Estimates, from a fitted model

# ML-estimated thermal conductivity [W/m·K]; ML-estimated highest phonon frequency [cm⁻¹]; ML-estimated formation enthalpy [eV per atom]; ML-estimated melting point [K]; ML-estimated Debye temperature θ_D [K]
GaI is 1.1, 131, -0.43, 586, 150
GeC (#216) is 623, 722, 0.11, 2099, 750
cadmium zinc telluride (Cd₀.₇₈Zn₀.₂₂Te) is 2.5, 172, -0.52, 1284, 170
lithium silver telluride (LiAg₅Te₃) (#136) is 0.25, 262, -0.30, 1057, 150
CaSnSe3 is 0.9, 237, -1.11, 1092, 210
silver tantalum sulfide (AgTaS₂) is 8, 398, -0.90, 1544, 230
RbTa0.5Nb0.5O3 is 4.4, 654, -2.83, 1781, 400
KLi₉SiTe₇ is 1.1, 433, -0.99, 1036, 200
ZnSnP₀.₂₂As₁.₇₈ is 2.6, 325, -0.25, 1047, 290
cesium selenide (CsSe₂) is 0.57, 264, -0.80, 741, 120
AsPd2Te2 is 13, 227, -0.36, 940, 180
lanthanum molybdenum selenide (La₂Mo₄Se₁₅) (#14) is 1.0, 342, -0.77, 1121, 190
intermetallic CsMgBi is 2.0, 237, -0.57, 1022, 160
RbTe₂Bi is 0.68, 126, -0.61, 1025, 160
intermetallic CuCoSn is 31, 257, -0.04, 1075, 330
Cu₂PS₃ is 2.1, 546, -0.33, 1020, 310
intermetallic YMg₂Bi₂ is 3.6, 238, -0.60, 1321, 230
potassium silver telluride (KAg₉Te₅) is 0.21, 175, -0.23, 1099, 140
rhodium vanadium oxide (RhVO₃) is 8, 676, -1.77, 1674, 500
intermetallic Cr₄In₁₇Pd is 9, 201, -0.07, 800, 190
intermetallic Nb₀.₉₇Rh₀.₀₃ (#229) is 37, 227, -0.05, 2555, 270
cesium bismuth telluride (CsBiTe₂) (#225) is 0.56, 122, -0.63, 1030, 140
F₃As is 1.3, 686, -2.19, 299, 190
ErAsSe is 2.5, 225, -1.55, 1880, 280
chromium germanide (CrGe₂) is 3.9, 268, -0.04, 1200, 470
Zr10VSb5 is 3.5, 276, -0.75, 2053, 260
yttrium cobalt antimonide (YCoSb) is 2.4, 228, -0.76, 1668, 310
Pb0.76Sr0.24Se is 1.0, 108, -0.90, 1370, 180
ZnCdO2 (C2/m) is 6.0, 489, -1.53, 1618, 360
Ba₂AlAsS₅ is 0.9, 500, -1.57, 1320, 240
AgGaS₀.₆O₁.₄ is 1.1, 695, -1.21, 1317, 270
Na₂Te₀.₂Cr₀.₈O₄ is 2.1, 927, -1.92, 990, 370